Ru3BeZn4 (Pmmm) by ML-r2SCAN -> R at the reflectance dip 45.5 %
BaZnGa3 (I4mm) by ML-r2SCAN -> R at the reflectance dip 53.4 %